Formula, Symmetry, Method, Highest zone-centre LO frequency [1/cm]
CaCu(TeO3)2, No. 6, ML-DFT-r2SCAN, 788